Machine-learning estimates, not calculations

formula	functional	remark	result
HoRh(110) (Pm-3m) deposited on FeAl<sub>3</sub>Si<sub>2</sub>(001) (Pbcn)	surrogate r²SCAN+rVV10	-	work per unit area to separate the interface into two free surfaces 3.1 J/m2
Pd<sub>13</sub>Te<sub>3</sub>(100) (Fd-3m) deposited on ScAl<sub>3</sub>(100) (Pm-3m)	surrogate r²SCAN+rVV10	-	work per unit area to separate the interface into two free surfaces 4.27 J/m2
Ta<sub>4</sub>N<sub>5</sub>(100) (I4/m) deposited on ScGe(111) (Cmcm)	surrogate r²SCAN+rVV10	-	work per unit area to separate the interface into two free surfaces 2.16 J/m2
Cu(111) (Fm-3m) deposited on Pt<sub>5</sub>Se<sub>4</sub>(001) (P2<sub>1</sub>/c)	surrogate r²SCAN+rVV10	-	work per unit area to separate the interface into two free surfaces 1.93 J/m2
PrCd(110) (Pm-3m) deposited on NbB<sub>2</sub>(0001) (P6/mmm)	surrogate r²SCAN+rVV10	-	work per unit area to separate the interface into two free surfaces 3.31 J/m2
P63/mmc Lu(0001) on Pm-3m SrHg(100)	surrogate r²SCAN+rVV10	-	work per unit area to separate the interface into two free surfaces 2.16 J/m2
Co(111) (Fm-3m) deposited on Mg<sub>3</sub>Sb<sub>2</sub>(01-11) (P-3m1)	surrogate r²SCAN+rVV10	this method failed a lab check: work of separation	work per unit area to separate the interface into two free surfaces 1.74 J/m2
TiO<sub>2</sub>(101) (I4<sub>1</sub>/amd) deposited on YCrO<sub>3</sub>(110) (Pnma)	surrogate r²SCAN+rVV10	-	work per unit area to separate the interface into two free surfaces 1.38 J/m2
Pm-3m SrTiO3(100) on Cmcm DyCl3(001)	surrogate r²SCAN+rVV10	-	work per unit area to separate the interface into two free surfaces 0.39 J/m2
Ta<sub>3</sub>B<sub>2</sub>(110) (P4/mbm) deposited on ScAl<sub>3</sub>C<sub>3</sub>(0001) (P6<sub>3</sub>/mmc)	surrogate r²SCAN+rVV10	this method failed a lab check: work of separation	work per unit area to separate the interface into two free surfaces 2.83 J/m2
LaAlO<sub>3</sub>(110) (Pm-3m) deposited on CdZnTe<sub>2</sub>(100) (P-4m2) [zincblende (110)]	surrogate r²SCAN+rVV10	-	work per unit area to separate the interface into two free surfaces 0.4 J/m2
Ta(110)/WO<sub>2</sub>(100)	surrogate r²SCAN+rVV10	this method has passed no lab check, and failed one on pairs that react	reversible work per unit area to separate the interface into two free surfaces 3.32 J/m2